Ti6NiPd (space group F4132) by ML-DFT (r2SCAN) -> estimated electronic band gap 0.00 eV
MgIn4P4Te (space group No. 160), indium hopping between interstitial positions, ion charge: 2, path: the easiest by ML-r2SCAN on a learned potential's paths -> barrier height for migration 0.71 eV